# Properties predicted by machine learning for materials that may not exist

- As<sub>4</sub>Fe<sub>12</sub>O<sub>32</sub>SiSn<sub>3</sub> [#139]: ML-r²SCAN bulk modulus of elasticity 146 GPa
- HfO<sub>16</sub>P<sub>2</sub>Y<sub>6</sub> [#115]: ML-r²SCAN bulk modulus of elasticity 146 GPa